Estimates for ideal, clean interfaces

MAX-phase Ti2AlN (0001)/tetragonal Nb3B2 (100) interface by ML-predicted r²SCAN+rVV10 => W_sep 4.88 J/m2
cubic NbC (100)/CrB-type TaB (010) interface by ML-predicted r²SCAN+rVV10 => W_sep 6.18 J/m2
Ag (001) on top of rock salt-type NbN (001) by ML-predicted r²SCAN+rVV10 (remark: this method has passed no lab check, and failed one on pairs that react) => W_sep 1.54 J/m2
orthorhombic FeB (001)/cubic BeSe (110) interface by ML-predicted r²SCAN+rVV10 (remark: this method failed a lab check: work of separation) => W_sep 0.74 J/m2
orthorhombic HfSi2 (010)/X1-La2SiO5 (100) interface by ML-predicted r²SCAN+rVV10 (remark: this method failed a lab check: work of separation) => W_sep 1.27 J/m2
P6/mmm TaB2(10-12) on Pm-3m Ni3Si(100) by ML-predicted r²SCAN+rVV10 => W_sep 4.95 J/m2
tetragonal Ta2B (101)/tetragonal TiSb2 (110) interface by ML-predicted r²SCAN+rVV10 => W_sep 3.22 J/m2
trigonal Sc2C (01-11)/fcc Cu (111) interface by ML-predicted r²SCAN+rVV10 => W_sep 2.6 J/m2
chalcopyrite AgGaTe2 (101)/monoclinic ZrS3 (001) interface by ML-predicted r²SCAN+rVV10 => W_sep 0.19 J/m2
rhombohedral Bi4Se3 (0001)/TiSi2 (001) (Fddd) interface by ML-predicted r²SCAN+rVV10 => W_sep 0.77 J/m2
I4/m Nb21S8(110) on C2/c Cu6Sn5(001) by ML-predicted r²SCAN+rVV10 => W_sep 3.58 J/m2
R-3c InF3(10-14) on Pna21 ZnSiN2(010) by ML-predicted r²SCAN+rVV10 => W_sep 2.08 J/m2
Ni(111) on HfSi2(101) (C49 structure) by ML-predicted r²SCAN+rVV10 (remark: this method has passed no lab check, and failed one on pairs that react) => W_sep 4.06 J/m2
rhombohedral Bi (01-12)/rutile RuO2 (100) interface by ML-predicted r²SCAN+rVV10 => W_sep 0.89 J/m2
Td-WTe2 (001)/rhombohedral CrI3 (0001) interface by ML-predicted r²SCAN+rVV10 (remark: this method failed a lab check: work of separation) => W_sep 0.28 J/m2
P63/mmc Ti3SiC2(0001) on Fm-3m ThO2(111) by ML-predicted r²SCAN+rVV10 (remark: this method failed a lab check: work of separation) => W_sep 2.05 J/m2
Pm-3m PbTiO3(100) on I4/mmm Rb2HgO2(001) by ML-predicted r²SCAN+rVV10 => W_sep 1.73 J/m2
R-3m HgIn(11-20) on P-3m1 MgCl2(0001) by ML-predicted r²SCAN+rVV10 (remark: this method failed a lab check: work of separation) => W_sep 0.2 J/m2
hexagonal LaZn5 (11-21)/hexagonal Ru (10-10) interface by ML-predicted r²SCAN+rVV10 => W_sep 3.82 J/m2
cubic LaNi2 (100)/fcc Au (111) interface by ML-predicted r²SCAN+rVV10 => W_sep 2.83 J/m2
orthorhombic Ag3Sn (100)/tetragonal TaAs (101) interface by ML-predicted r²SCAN+rVV10 => W_sep 1.86 J/m2
P63/mmc Ti2GaC(0001) on P4/mbm YB4(100) by ML-predicted r²SCAN+rVV10 => W_sep 3.14 J/m2
MAX-phase Ti2AlN (10-10)/hexagonal Tm (0001) interface by ML-predicted r²SCAN+rVV10 => W_sep 2.41 J/m2
Fe (110) on top of spinel-type ZnAl2O4 (001) by ML-predicted r²SCAN+rVV10 (remark: this method failed a lab check: a work of adhesion's change between two substrates) => W_sep 1.35 J/m2